CaK$_6$S$_4$ [#186] by ML-r2SCAN+rVV10 shifted to the HSE06 gap => n$_o$(589 nm) 1.88
F$_6$IrRbSr [#149] by ML-r2SCAN shifted to the HSE06 gap+SOC => n$_o$(589 nm) 1.49
tungsten(IV) telluride (WTe$_2$) [#194] by ML-r2SCAN shifted to the HSE06 gap+SOC => n$_o$(589 nm) 4.60
Br$_6$LiScSr [#163] by ML-r2SCAN+rVV10 shifted to the HSE06 gap => n$_o$(589 nm) 1.89
Al$_2$F$_8$KTl [#166] by ML-r2SCAN shifted to the HSE06 gap+SOC => n$_o$(589 nm) 1.53
F$_2$La$_2$OTe [#166] by ML-r2SCAN shifted to the HSE06 gap => n$_o$(589 nm) 2.41
AsGePS [#156] by ML-r2SCAN+rVV10 shifted to the HSE06 gap => n$_o$(589 nm) 3.57
Br$_6$CsPbSc [#149] by ML-r2SCAN+rVV10 shifted to the HSE06 gap => n$_o$(589 nm) 1.94
AcSc(PO4)2 [I-4m2] by ML-r2SCAN shifted to the HSE06 gap => n$_o$(589 nm) 1.77
Mg$_2$O$_8$SrV$_2$ [#160] by ML-r2SCAN shifted to the HSE06 gap => n$_o$(589 nm) 1.98
ordered Na$_{0.5}$Cs$_{0.5}$InCl$_4$ [#82] by ML-r2SCAN+rVV10 shifted to the HSE06 gap => n$_o$(589 nm) 1.72
K2Pa2O5F2 [I4/mmm] by ML-r2SCAN shifted to the HSE06 gap => n$_o$(589 nm) 1.77
Cl$_6$PbSnTl$_2$ [#146] by ML-r2SCAN+rVV10 shifted to the HSE06 gap => n$_o$(589 nm) 2.18
BF$_6$ReSr [#149] by ML-r2SCAN shifted to the HSE06 gap => n$_o$(589 nm) 1.53
RbLi2CeCl6 [R-3, #148] by ML-r2SCAN+U shifted to the HSE06 gap => n$_o$(589 nm) 1.56
KO$_2$Rh [#166] by ML-r2SCAN shifted to the HSE06 gap => n$_o$(589 nm) 2.55
BaCo$_2$O$_7$Pr$_2$ [#136] by ML-r2SCAN shifted to the HSE06 gap => n$_o$(589 nm) 2.48
tusionite (B$_2$MnO$_6$Sn) by ML-r2SCAN+U shifted to the HSE06 gap => n$_o$(589 nm) 1.86
CaSnO3 [R-3] by ML-r2SCAN shifted to the HSE06 gap => n$_o$(589 nm) 1.90
Rb$_3$S$_8$Sb$_3$Th [#166] by ML-r2SCAN+rVV10 shifted to the HSE06 gap => n$_o$(589 nm) 3.25
Cs2KIrH6 [P-3m1] by ML-r2SCAN shifted to the HSE06 gap+SOC => n$_o$(589 nm) 1.79
Sr2CeTa2N6 [I4/mmm] by ML-r2SCAN shifted to the HSE06 gap => n$_o$(589 nm) 3.62
gadolinium orthoaluminate (GdAlO$_3$) [#161] by ML-r2SCAN shifted to the HSE06 gap => n$_o$(589 nm) 1.98
Ge$_4$LuNbO$_{20}$Y$_5$ [#149] by ML-r2SCAN shifted to the HSE06 gap => n$_o$(589 nm) 2.09